Estimates from a network trained on simulations:

K2Be17S18 in Ibca, temperature: 300 by ML-r2SCAN -> isotopically pure average lattice thermal conductivity at room temperature (r2SCAN, BTE) 4.9 W/m-K
Cu2S3 in Fdd2, calculated at 300 K by ML-r2SCAN -> isotopically pure lattice thermal conductivity 1.52 W/m-K
Cs3CoTe3 in P21/c, calculated at 300 K by ML-r2SCAN+rVV10 -> isotopically pure lattice thermal conductivity 0.305 W/m-K
KSrVO4 in I-4, at 300 K by ML-r2SCAN -> isotopically pure lattice thermal conductivity 1.29 W/m-K
ordered Ba0.75Sr2.25In2P4 in P63/mmc by ML-r2SCAN+rVV10 -> isotopically pure average lattice thermal conductivity at room temperature (r2SCAN, BTE) 2.07 W/m-K
Al2SeS2 in Cc, calculated at 300 K by ML-r2SCAN -> isotopically pure lattice thermal conductivity 7.1 W/m-K
Be2CdTe3 in Fdd2, temperature: 300 by ML-r2SCAN -> isotopically pure average lattice thermal conductivity at room temperature (r2SCAN, BTE) 7.0 W/m-K
RbLi3CrPbS6 in P3m1, calculated at 300 K by ML-r2SCAN -> isotopically pure lattice thermal conductivity 1.53 W/m-K